CdTe<sub>0.25</sub>Se<sub>0.75</sub>/In<sub>0.25</sub>Al<sub>0.375</sub>Ga<sub>0.375</sub>As heterojunction, pseudomorphic on InP(001); ML-HSE06 + SOC (remark: this method failed a lab check); conduction band offset of the second layer with respect to the first layer 0.44 eV
In<sub>0.75</sub>Ga<sub>0.25</sub>As<sub>0.5</sub>P<sub>0.5</sub>/Al<sub>0.125</sub>Ga<sub>0.875</sub>As<sub>0.625</sub>Sb<sub>0.375</sub> heterojunction, pseudomorphic on InP(001); ML-HSE06 + SOC (remark: this method failed a lab check); conduction band offset of the second layer with respect to the first layer 0.34 eV
AlSb/In<sub>0.0625</sub>Ga<sub>0.9375</sub>As<sub>0.25</sub>Sb<sub>0.75</sub> heterojunction, pseudomorphic on GaSb(001); ML-HSE06 + SOC (remark: this method failed a lab check); conduction band offset of the second layer with respect to the first layer -0.76 eV
In0.375Ga0.625As/In0.4375Al0.0625Ga0.5As on InP(001); ML-HSE06 + SOC (remark: this method failed a lab check); conduction band offset of the second layer with respect to the first layer 0.09 eV
Cd<sub>0.4375</sub>Hg<sub>0.5625</sub>Te/Hg<sub>0.375</sub>Cd<sub>0.625</sub>S<sub>0.25</sub>Te<sub>0.75</sub> heterojunction, pseudomorphic on CdTe(001); ML-HSE06 + SOC (remark: this method failed a lab check); conduction band offset of the second layer with respect to the first layer 0.02 eV
Al<sub>0.9375</sub>Ga<sub>0.0625</sub>As<sub>0.625</sub>P<sub>0.375</sub>/AlSb<sub>0.1875</sub>As<sub>0.8125</sub> heterojunction, pseudomorphic on AlP(001); ML-HSE06 + SOC (remark: this method failed a lab check); conduction band offset of the second layer with respect to the first layer -0.11 eV
Ga<sub>0.375</sub>Al<sub>0.625</sub>As/Ge<sub>0.875</sub>Si<sub>0.125</sub> heterojunction, pseudomorphic on GaAs<sub>0.5625</sub>P<sub>0.4375</sub>(001); ML-HSE06 + SOC (remark: this method failed a lab check); conduction band offset of the second layer with respect to the first layer -0.05 eV
Ge<sub>0.4375</sub>Si<sub>0.5625</sub>/Ge<sub>0.84375</sub>Si<sub>0.15625</sub> heterojunction, pseudomorphic on Si<sub>0.75</sub>Ge<sub>0.25</sub>(001); ML-HSE06 + SOC (remark: this method failed a lab check); conduction band offset of the second layer with respect to the first layer 0.17 eV
In<sub>0.6875</sub>Ga<sub>0.3125</sub>As<sub>0.5</sub>P<sub>0.5</sub>/Al<sub>0.5</sub>Ga<sub>0.5</sub>As<sub>0.8125</sub>Sb<sub>0.1875</sub> heterojunction, pseudomorphic on GaAs(001); ML-HSE06 + SOC (remark: this method failed a lab check); conduction band offset of the second layer with respect to the first layer 0.61 eV
GaAs/Ga<sub>0.8125</sub>In<sub>0.1875</sub>Sb heterojunction, pseudomorphic on In<sub>0.9375</sub>Al<sub>0.0625</sub>P(110); ML-HSE06 + SOC (remark: this method failed a lab check); conduction band offset of the second layer with respect to the first layer 0.46 eV
ZnTe<sub>0.625</sub>Se<sub>0.375</sub>/Ga<sub>0.125</sub>Al<sub>0.875</sub>Sb heterojunction, pseudomorphic on GaSb(001); ML-HSE06 + SOC (remark: this method failed a lab check); conduction band offset of the second layer with respect to the first layer 0.39 eV
In<sub>0.375</sub>Al<sub>0.0625</sub>Ga<sub>0.5625</sub>P/Ga<sub>0.5625</sub>Al<sub>0.4375</sub>As heterojunction, pseudomorphic on GaAs(110); ML-HSE06 + SOC (remark: this method failed a lab check); conduction band offset of the second layer with respect to the first layer 0.12 eV
Ge/Hg<sub>0.5</sub>Cd<sub>0.3125</sub>Mg<sub>0.1875</sub>Se heterojunction, pseudomorphic on Al<sub>0.3125</sub>Ga<sub>0.6875</sub>As(001); ML-HSE06 + SOC (remark: this method failed a lab check); conduction band offset of the second layer with respect to the first layer -0.80 eV
Ga<sub>0.625</sub>In<sub>0.375</sub>As/Ga<sub>0.375</sub>In<sub>0.625</sub>P heterojunction, pseudomorphic on GaAs<sub>0.75</sub>Sb<sub>0.25</sub>(001); ML-HSE06 + SOC (remark: this method failed a lab check); conduction band offset of the second layer with respect to the first layer 0.39 eV
Ge/Si<sub>0.34375</sub>Ge<sub>0.625</sub>Sn<sub>0.03125</sub> heterojunction, pseudomorphic on Si(001); ML-HSE06 + SOC (remark: this method failed a lab check); conduction band offset of the second layer with respect to the first layer -0.18 eV
Ga<sub>0.125</sub>In<sub>0.875</sub>As/In<sub>0.75</sub>Al<sub>0.25</sub>As<sub>0.75</sub>P<sub>0.25</sub> heterojunction, pseudomorphic on InP(001); ML-HSE06 + SOC (remark: this method failed a lab check); conduction band offset of the second layer with respect to the first layer 0.45 eV